Task: estimate the ML-r²SCAN result for an YSc$_{3}$La$_{4}$O$_{12}$(001) slab [P$\bar{1}$].
Answer: E$_{surf}$ 1.25 J/m²

Task: estimate the ML-r2SCAN with hybrid band edges result for a-Si$_{0.7}$Ge$_{0.3}$O$_{2}$ on an AlGaAs$_{2}$ substrate (remark: a learned potential made the glass; this method failed a lab check).
Answer: conduction band offset (barrier for electrons) 1.86 eV

Q: What does ML-r²SCAN give for a-Ti-Te-Y-O (cation ratio Ti:Te:Y = 81:11:8) (remark: a learned potential made the glass)?
A: The zero-frequency dielectric constant is 29.1.

Q: What does ML-r²SCAN give for CaLi$_{6}$F$_{8}$ [Fm$\bar{3}$m]?
A: The conduction-band effective mass is 0.69 m_0.